Machine-learning estimates for possibly hypothetical materials.

[ML-r2SCAN] Na2 Se8 Ti5 in R-3m: formation energy = -1.35 eV per atom
[ML-r²SCAN+U] CoSnSc2O6 in P21/c: bulk modulus B = 183 GPa
[ML-HSE06] Ba4 La2 Si1 Te1 in P2/m: estimated band-gap energy = 0.00 eV
[ML-r2SCAN] Ca2RuIn in C2/m: bulk modulus B = 41.2 GPa
[ML-r2SCAN] Cu1 Ni2 Sc4 in R-3m: bulk modulus B = 91 GPa
[ML-r2SCAN] CaFeIrB2 in I-4m2, neutral Fe vacancy, Fe-rich: formation energy E_f = 1.79 eV
[ML-r²SCAN+rVV10 with HSE06 band edges] Cd2 Hg1 Se1 Te2 in Cmc21, In replacing Hg, growth conditions giving the lowest defect formation energy (remark: further charges may be stable): defect formation energy with EF halfway between the VBM and CBM = -0.10 eV
[ML-HSE06] YCoO3 in Pnma, interstitial Li (remark: further charges may be stable): (+/0) charge transition level above the VBM = 2.70 eV